Estimates for ideal, clean interfaces

| formula | theory | remark | work of separation [J/m²] |
|---|---|---|---|
| Be(0001) bonded to OsB$_{2}$(110) | surrogate r2SCAN+rVV10 | this method has passed no lab check, and failed one on pairs that react | 3.9 |
| monoclinic TaSb$_{2}$(20$\bar{1}$) on an orthorhombic BeSiN$_{2}$(100) substrate | surrogate r2SCAN+rVV10 | this method failed a lab check: work of separation | 1.48 |
| orthorhombic IrSi(010) on a tetragonal CoSn$_{2}$(101) substrate | surrogate r2SCAN+rVV10 | - | 2.5 |
| trigonal CdAs$_{2}$O$_{6}$(10$\bar{1}$0) on a trigonal Pd$_{3}$P$_{2}$S$_{8}$(0001) substrate | surrogate r2SCAN+rVV10 | - | 0.13 |
| Ti(0001) on WO2(100) (tugarinovite structure) | surrogate r2SCAN+rVV10 | this method has passed no lab check, and failed one on pairs that react | 3.79 |
| Fm-3m Pt(111) on F-43m CdTe(110) | surrogate r2SCAN+rVV10 | this method failed a lab check: work of separation | 1.58 |
| orthorhombic PbO(100) on a half-Heusler TaRuSb(110) substrate | surrogate r2SCAN+rVV10 | - | 0.79 |
| Cu3Au-type PaIr$_{3}$(110) on an α-Al(111) substrate | surrogate r2SCAN+rVV10 | - | 4.74 |
| orthorhombic Ag$_{3}$Sn(001) on a tetragonal HfH$_{2}$(101) substrate | surrogate r2SCAN+rVV10 | - | 1.72 |
| Ti(0001) bonded to LiTaO$_{3}$(10$\bar{1}$0) | surrogate r2SCAN+rVV10 | this method failed a lab check: a work of adhesion's change between two substrates | 2.76 |
| P6/mmm HfB2(11-20) on Pm-3m TmTl(110) | surrogate r2SCAN+rVV10 | - | 2.94 |
| RuAl(110) bonded to N-terminated ε-TaN-type TaN(11$\bar{2}$1) | surrogate r2SCAN+rVV10 | this method has passed no lab check, and failed one on pairs that react | 3.32 |